two-layer PdP by ML-r2SCAN+rVV10 (remark: this method failed a lab check) => separation energy per unit area 0.488 J m⁻²